| Formula | Symmetry | Method | Result |
|---|---|---|---|
| MgLu₂La₂Na₄F₁₈ | I4̄ | ML-r2SCAN meta-GGA | valence-band hole effective mass 14.1 m₀ |
| In₂Rb₃KI₆ | Immm | ML-r2SCAN+rVV10 | valence-band hole effective mass 1.34 m₀ |
| Zn₄AsS₂Br | I4̄ | ML-r2SCAN+rVV10 | valence-band hole effective mass 0.74 m₀ |
| InSiAsO₆ | P312 | ML-r2SCAN meta-GGA | valence-band hole effective mass 4.1 m₀ |
| H₁₄C₂₂N₆O₃ | C2/c | ML-r2SCAN+rVV10 | valence-band hole effective mass 7.0 m₀ |
| Ti₂HfN₄ | Pnma | an ML model of a calculation of effective masses (r2SCAN on HSE06's structure, without spin-orbit coupling) | ⟨mh*⟩ 0.61 m₀ |
| CuSbAs | C2 | ML-r2SCAN meta-GGA | valence-band hole effective mass 0.39 m₀ |
| PtSbAs | Pca2₁ | ML-r2SCAN+rVV10 | valence-band hole effective mass 0.261 m₀ |
| Ca₇SrGe₄Te₁₂ | Immm | ML-r2SCAN+rVV10 | valence-band hole effective mass 0.42 m₀ |
| C₈H₁₄N₄O₄ | P1̄ | ML-r2SCAN meta-GGA | valence-band hole effective mass 8.3 m₀ |
| Ba₁₀N₅ICl₄ | R3̄m | ML-r2SCAN+rVV10 | valence-band hole effective mass 2.92 m₀ |
| C6H4BrNO | P21/c | ML-r2SCAN+rVV10 | valence-band hole effective mass 5.2 m₀ |
| IrMg₂SrO₆ | P2₁/c | ML-r2SCAN meta-GGA | valence-band hole effective mass 5.1 m₀ |
| Mg3P2O8 | R-3m | ML-r2SCAN meta-GGA | valence-band hole effective mass 3.01 m₀ |
| BaSb₄Se₈ | P2₁ | ML-r2SCAN meta-GGA | valence-band hole effective mass 1.20 m₀ |
| Tm₃O₄ | Pm | ML-r2SCAN meta-GGA | valence-band hole effective mass 1.39 m₀ |
| Ga₂Al₂MgI₁₀ | Pnna | ML-r2SCAN+rVV10 | valence-band hole effective mass 3.22 m₀ |
| AgB₂AsO₆ | C2/c | ML-r2SCAN+rVV10 | valence-band hole effective mass 9.0 m₀ |
| GaScMgSe₄ | P1̄ | ML-r2SCAN+rVV10 | valence-band hole effective mass 0.77 m₀ |
| CuSb₂P₄O₁₄ | P2₁/c | ML-r2SCAN+U | valence-band hole effective mass 6.7 m₀ |
| Tl₄TeCS₄ | Pm | ML-r2SCAN+rVV10 | valence-band hole effective mass 0.83 m₀ |
| PdScF₅ | P1̄ | ML-r2SCAN meta-GGA | valence-band hole effective mass 6.5 m₀ |
| ThNaCsF₆ | P312 | ML-r2SCAN meta-GGA | valence-band hole effective mass 17.3 m₀ |
| KTlHgS2 | P2/c | ML-r2SCAN+rVV10 | valence-band hole effective mass 1.09 m₀ |